These calculated values have been blurred a little, so none is exact

- ordered Hf0.5Zr0.5O2 in Pc, V(Hf)–H(i) pair, ordered mixed crystal: approximate HSE (remark: the host may rearrange around v_Hf–H_i(0); v_Hf(0) can rearrange into a lower defect; the host may rearrange around v_Hf(0); v_Hf can rearrange into a lower defect) binding energy of the complex (> 0 is attractive) for neutral pair from neutral constituents 5.58 eV
- low quartz (SiO2), C(Si)–F(O) pair: approximate HSE transition level ε(0/+) measured from the VBM 4.96 eV
- 4H-SiC in P6_3mc, B(C)–Ge(Si) pair: approximate HSE transition level ε(0/+) measured from the VBM 0.19 eV
- CuAu-I ordered In0.5Ga0.5As in P-4m2, Si(Ga)–V(Ga) pair, ordered mixed crystal: approximate HSE (remark: Si_Ga–v_Ga can rearrange into a lower defect; v_Ga can rearrange into a lower defect) binding energy of the complex (> 0 is attractive) for Si(Ga) (q = +1) + V(Ga) (q = -2) ⇌ (Si(Ga)–V(Ga)) (q = -1) 0.99 eV